These notes report only estimates from a machine-learned model of what the named methods would give, not calculations or measurements. Some random noise has been added.

The estimated HSE06 functional places the binding energy of the complex for neutral pair from neutral constituents (> 0 is attractive) for the selenium–selenium complex (Se_Ge–Se_Ge) in diamond-cubic germanium at 1.6 eV.
System: a vacancy decorated with one Sn and two Se on adjacent substitutional sites in silicon-I; functional: estimated HSE06; cluster binding energy (isolated neutral vacancy and dopants minus the neutral cluster): 6.5 eV.
For a Fe dopant on a Ge site next to Nb at an interstitial site (Fe(Ge)–Nb(i)) in zinc-blende Si0.5Ge0.5 (F-43m, No. 216, ordered alloy), the pair binding energy for neutral pair from neutral constituents (positive if bound) at the estimated HSE06 level of theory is about 2.25 eV.
With the estimated HSE06 functional, the binding energy for neutral pair from neutral constituents (positive if bound) for the Li–Hf complex (Li_Si–Hf_i) in zinc-blende Si0.5Ge0.5 (ordered arrangement of the alloy atoms) works out to about 2.9 eV.
The total association energy (energy released when the vacancy and all dopants come together, all species neutral) that estimated HSE06 assigns to the AlIn3V cluster in diamond cubic silicon is 6.52 eV.
The stepwise interstitial binding energy obtained with estimated HSE06 for the Ru_i defect bound to the Bi4V complex in diamond-cubic germanium (remark: all defects neutral) is 0.9 eV.
Density functional theory with estimated HSE06 puts the neutral-interstitial binding energy for the Ti_i defect added to the N3V cluster in diamond-cubic Ge (Fd-3m) at 3.8 eV.
